Approximate values: calculated results with some random noise added.

Density functional theory with approximate r²SCAN+rVV10 puts the work of separation for a R-3m NaYS₂(0001)/R-3m Bi₂Se₃(0001) junction at about 0.08 J/m².
Approximate r²SCAN+rVV10 with HSE06 band edges puts the Ec − EF at the interface for a Pd(100) contact to single-layer SnSe₂ (remark: the sheet didn't stay whole; this method failed a lab check: a barrier's change between two contacts, against spectra) at about 0.41 eV.
With approximate r2SCAN, the E_bind for B_Si⁻ + Cl_C⁰ -> (B_Si–Cl_C)⁻ (> 0 is attractive) for the (Cl_C + B_Si) complex in 4H-SiC (P6₃mc, hexagonal) is 1.88 eV.
Property: change in electron Schottky barrier height; system: Ga for Si in the film (site 8, with 7 Ti and 2 Si as neighbours) at a contact of amorphous Ti0.50Si0.50 on Si, sample 15; approximate HSE06 with spin–orbit coupling value: 0.08 eV.
The segregation energy relative to the bulk obtained with approximate r²SCAN (VASP, unrelaxed) for sample 6 of the Si/amorphous Ti₀.₅₀Si₀.₅₀ junction with Si replaced by Se at site 4 of the film (neighbour shell of 6 Ti and 1 Si) is about -3.2 eV.
